Machine-learning estimates for known or invented materials (not simulated directly):

Compound, Space group, Case, Theory, Remark, Result
C18H26Cl2N2, P-1, -, ML-r2SCAN+rVV10, -, electron band mass 5 m₀
amorphous Al0.72Sr0.15Si0.13O1.49, -, -, an ML model of a learned potential, -, mass density 3.1 g/cm3
Ba3Si9B4Ir6, P6mm, -, ML-r²SCAN, -, room-temperature resistivity 73 μΩ-cm
LiF (001) covered by Sc (0001), -, -, ML-r2SCAN+rVV10, this method failed a lab check, work of interfacial separation per unit area 0.4 J m⁻²
ordered ZrSb0.5As0.5, P63/mmc, -, ML-r²SCAN, -, elastic shear modulus 63 GPa
C14H12CdN4O2S2, P-1, -, ML-r2SCAN+rVV10, -, elastic shear modulus 6 GPa
Y3Tm21Ni2Ir14, I4/mmm, (001) surface, ML-r²SCAN, -, surface energy per unit area 0.9 J m⁻²
ordered ZnTe0.125S0.875, F-43m, "Zn vacancy diffusion, ion charge: 2, path: the easiest", ML-r2SCAN on a learned potential's paths, -, barrier height for migration 1.1 eV